Machine-learning estimates, not calculations

## I41/a SrMoO4(001)/P21/c ZnAs2(100) stack
ML-predicted r2SCAN+rVV10 results
work per unit area to separate the interface into two free surfaces: 0.6 J m⁻²

## I4/mmm MoSi2(101)/Pnma BaI2(101) stack
ML-predicted r2SCAN+rVV10 results
remark: this method failed a lab check: work of separation
work per unit area to separate the interface into two free surfaces: 0.6 J m⁻²

## Fm-3m Rh(100)/Pm-3m Fe4N(100) stack
ML-predicted r2SCAN+rVV10 results
work per unit area to separate the interface into two free surfaces: 6.6 J m⁻²

## P21/m TaSe3(001) on Ama2 Sr2SnS4(100)
ML-predicted r2SCAN+rVV10 results
remark: this method failed a lab check: work of separation
work per unit area to separate the interface into two free surfaces: 0.4 J m⁻²

## P-62m TaN(11-20) on Pnma Fe3C(110)
ML-predicted r2SCAN+rVV10 results
work per unit area to separate the interface into two free surfaces: 2.9 J m⁻²

## P-3m1 NiTe2(0001)/Ibam Ba2ZnAs2(110) stack
ML-predicted r2SCAN+rVV10 results
remark: this method failed a lab check: work of separation
work per unit area to separate the interface into two free surfaces: 0.6 J m⁻²

## Pm-3n V3Sb(110)/Pm-3m ThTe(110) stack
ML-predicted r2SCAN+rVV10 results
work per unit area to separate the interface into two free surfaces: 3 J m⁻²

## P-3m1 SnSe2(0001)/P21/c BaO2H2(001) stack
ML-predicted r2SCAN+rVV10 results
work per unit area to separate the interface into two free surfaces: 0.4 J m⁻²

## P-6m2 MoP(10-11)/P6/mmm TiB2(10-12) stack
ML-predicted r2SCAN+rVV10 results
work per unit area to separate the interface into two free surfaces: 4 J m⁻²

## Pm-3n Nb3Au(100)/P63mc AlN(10-10) stack
ML-predicted r2SCAN+rVV10 results
remark: this method failed a lab check: work of separation
work per unit area to separate the interface into two free surfaces: 3.3 J m⁻²

## Fd-3m YIr2(100)/Pm-3m Ti3InN(100) stack
ML-predicted r2SCAN+rVV10 results
work per unit area to separate the interface into two free surfaces: 3.8 J m⁻²

## Pnma LaScO3(001)/Pna21 BiInO3(010) stack
ML-predicted r2SCAN+rVV10 results
work per unit area to separate the interface into two free surfaces: 2.7 J m⁻²

## Pa-3 ZnSe2(110)/P42/mnm MgH2(110) stack
ML-predicted r2SCAN+rVV10 results
work per unit area to separate the interface into two free surfaces: 0.9 J m⁻²

## Pm-3n Nb3Sn(100) on P4/mbm Nb3Si2(100)
ML-predicted r2SCAN+rVV10 results
work per unit area to separate the interface into two free surfaces: 4 J m⁻²

## P-3m1 Ta2C(10-10)/P4/mmm FeNi(100) stack
ML-predicted r2SCAN+rVV10 results
work per unit area to separate the interface into two free surfaces: 4.9 J m⁻²

## Mg(0001) on O-ended PdCoO2(0001) (delafossite structure)
ML-predicted r2SCAN+rVV10 results
remark: this method has passed no lab check, and failed one on pairs that react
reversible work per unit area to separate the interface into two free surfaces: 4.8 J m⁻²

## I4/mcm Pt3Ge(112)/I4/mcm Cr5B3(001) stack
ML-predicted r2SCAN+rVV10 results
work per unit area to separate the interface into two free surfaces: 4.8 J m⁻²

## R-3m PtCoO2(01-12)/P63/m Ti3Se4(10-10) stack
ML-predicted r2SCAN+rVV10 results
work per unit area to separate the interface into two free surfaces: 1.8 J m⁻²

## I4/mcm Mo2B(211)/P-6m2 WC(10-11) stack
ML-predicted r2SCAN+rVV10 results
work per unit area to separate the interface into two free surfaces: 5.2 J m⁻²

## P-6m2 NbN(10-12)/P6/mmm SrAg5(0001) stack
ML-predicted r2SCAN+rVV10 results
work per unit area to separate the interface into two free surfaces: 2.3 J m⁻²

## P4/mmm FePt(001)/I41/a AgTcO4(112) stack
ML-predicted r2SCAN+rVV10 results
remark: this method failed a lab check: work of separation
work per unit area to separate the interface into two free surfaces: 2.3 J m⁻²

## Fd-3m ZrW2(100)/P4/nmm NdOCl(001) stack
ML-predicted r2SCAN+rVV10 results
remark: this method failed a lab check: work of separation
work per unit area to separate the interface into two free surfaces: 0.8 J m⁻²

## Im-3m Ta(110)/I41/amd Sn(100) stack
ML-predicted r2SCAN+rVV10 results
work per unit area to separate the interface into two free surfaces: 3 J m⁻²

## Cmc21 Si2N2O(100)/R-3 La4Ti3O12(0001) stack
ML-predicted r2SCAN+rVV10 results
work per unit area to separate the interface into two free surfaces: 1.2 J m⁻²